Surrogate-model predictions

ML-estimated r²SCAN+rVV10 run on film of tetragonal ZrS(001) on rhombohedral Ti5Al2C3(0001) finished: W_sep = 3 J/m2
ML-estimated r²SCAN+rVV10 run on Na2O(111) covered by Ce(111) (remark: this method failed a lab check: a work of adhesion's change between two substrates) finished: W_sep = 1 J/m2